Values estimated by a neural network for possibly hypothetical materials (not calculations)

formula; symmetry; case; theory; lattice thermal diffusivity [mm²/s]
Ga7AlAs8; F-43m; at 300 K; ML-DFT-r2SCAN; 20.3
CaAgBiSe3; Cmcm; at 300 K; ML-r2SCAN+rVV10; 0.51
SrYAgTe2S; #63; temp. 300 K; ML-DFT-r2SCAN; 1.14
ordered Cd0.75Zn0.25S; #215; temp. 300 K; ML-r2SCAN+rVV10; 6.6
ordered BaSr0.5Ca0.5RaTe3; #15; temp. 300 K; ML-r2SCAN+rVV10; 2.85
LiCd2GaSe4; R-3; at 300 K; ML-r2SCAN+rVV10; 2.11
ZnSiAsP; #63; temp. 300 K; ML-DFT-r2SCAN; 10.1
ordered KAgTe0.75S0.25; #36; temp. 300 K; ML-r2SCAN+rVV10; 0.316
LaSc3(BO3)4; P-1; at 300 K; ML-DFT-r2SCAN; 1.53
Sr23FeB6N22; #146; temp. 300 K; ML-DFT-r2SCAN; 0.80
CrNbO5; #15; temp. 300 K; ML-r2SCAN+U; 2.07
Ba2NbWN5; #166; temp. 300 K; ML-DFT-r2SCAN; 1.66
Fe2PtS5; #15; temp. 300 K; ML-r2SCAN+U; 2.67
Ba10Sr5S3O12; #4; temp. 300 K; ML-r2SCAN+rVV10; 0.63
Ba4Ac3Y4Cu3S16; #62; temp. 300 K; ML-DFT-r2SCAN; 0.82
ZnTaSiO5; #2; temp. 300 K; ML-r2SCAN+U; 1.15
CaCuS2; #19; temp. 300 K; ML-DFT-r2SCAN; 0.72
TlAg6Cu6Al11S24; #1; temp. 300 K; ML-DFT-r2SCAN; 0.50
ZnCrN2O8; #2; temp. 300 K; ML-DFT-r2SCAN; 0.77
Ra2GaSbO5; #58; temp. 300 K; ML-r2SCAN+rVV10; 0.83
AuLaTe2; #121; temp. 300 K; ML-r2SCAN+rVV10; 0.53
Mg3BeS4; #215; temp. 300 K; ML-r2SCAN+rVV10; 13.8
MgBeTe2; #115; temp. 300 K; ML-r2SCAN+rVV10; 14.1
Ca2VO3(AsO4); #8; temp. 300 K; ML-DFT-r2SCAN; 1.29